According to ML-r2SCAN meta-GGA, Sr3CaSnS5 (space group R32) has an optical dielectric constant of 5.58.